Machine-learning estimates

crystal  symmetry  system  method  remark  result
ZnAl3O5  P21/c  Sn at the Al position (Sn_Al), in the growth that favours it most  ML-r²SCAN with HSE06 band edges  further charges may be stable  formation energy with the Fermi level at midgap 1.74 eV
Aurivillius-phase Bi2W2O9  Pbcn  N at the O position (N_O), in the growth that favours it most  ML-r²SCAN with HSE06 band edges  further charges may be stable  formation energy with the Fermi level at midgap 2.85 eV
barium trisulfide  P-421m  P at the S position (P_S), in the growth that favours it most  ML-r²SCAN+rVV10 with HSE06 band edges  further charges may be stable  formation energy with the Fermi level at midgap 1.83 eV
gadolinium aluminate  R3c  Ag in an interstitial position (Ag_i)  an ML model of the study of a defect (r²SCAN, against HSE06's band edges)  further charges may be stable  defect formation enthalpy at mid-gap E_F under the growth conditions most favourable to the defect 7.37 eV